rhombohedral BaMg3Ca4O12 in R32, rhombohedral by ML-r²SCAN => modulus of elasticity 137 GPa
Ca3Se2S in P-3m1, at 300 K by ML-r²SCAN+rVV10 => lattice thermal conductivity of a polycrystal with 100 nm grains 7 W/m·K